# Predictions of a model fitted to DFT for materials that may not exist

Cr2MnAuN (space group P4/mmm) | ML-r²SCAN | estimated band gap 0.00 eV
SrCaBePbS4 (space group P-4, No. 81) | ML-r²SCAN | estimated band gap 2.27 eV
Tb2GeSe (space group P2_1/m, No. 11) | ML-r2SCAN+rVV10 (remark: 4f levels left out) | estimated band gap 0.00 eV
CaYAg4 (space group Imm2) | ML-r²SCAN | estimated band gap 0.00 eV